Crystal, Space group, Case, Theory, Formation energy of a pair of neighbouring anti-site defects [eV]
In5Cu2O12, Pmc21, "Cu and In on each other's sites, charge: 0", ML-r2SCAN, 0.8
Ti2VCu intermetallic, P4/mmm, "Cu/V site exchange, charge: 0", ML-r2SCAN, 0.2